ML-r2SCAN predicts that Sr3Zn4Sn4 in Immm, No. 71 has an interband ε2 (3 eV) of 17.7.

ML-r2SCAN gives Sr2Cu3Zn5 in P-4m2, No. 115 an interband ε2 (3 eV) of 4.86.

ML-r2SCAN gives YSc2MnSn2 in F-43m an interband ε2 (3 eV) of 11.4.

ML-r2SCAN gives Rb2NaAu2 in Immm an interband ε2 (3 eV) of 3.81.